# ML estimates (not simulated directly)

Crystal  Symmetry  Case  Functional  Remark  Result
Pt (platinum)  Fm3̄m, no. 225  dilute Al impurity  ML-DFT-r2SCAN  -  solution energy relative to the elemental solute -3.0 eV
GaAl₂Sb₃  Cc, no. 9  -  ML-r²SCANh  -  static εr 12
amorphous SiO₂/HfO₂ stack with an oxide layer whose cations are 50% barium and 50% tellurium  -  -  ML-DFT-r2SCAN  a learned potential made the glass; this method failed a lab check; the HfO2 is largely crystalline  threshold voltage shift -1.04 V
InAs/InAs₁₋ₓPₓ (x = 0.625) interface on a (001) AlAs₀.₂₅Sb₀.₇₅ substrate  -  -  ML-HSE06 + SOC  this method failed a lab check  conduction band offset (second layer relative to the first layer) 0.3 eV